According to ML-DFT-r2SCAN, orthorhombic ZnFeCuPIr₂ [Imm2, #44] has an interband ε_2 at 5 eV of 8.6.
According to ML-DFT-r2SCAN, Cs3Co3Bi [P63/m] has an interband ε_2 at 5 eV of 3.12.
At the ML-DFT-r2SCAN level, hexagonal Ti₇MnNi₃Ir₅ [P6₃mc, #186] shows an interband ε_2 at 5 eV of 12.4.
According to ML-DFT-r2SCAN, cubic Te₆Pd₉Se₂S₄ [F4̄3m, #216] has an interband ε_2 at 5 eV of 4.83.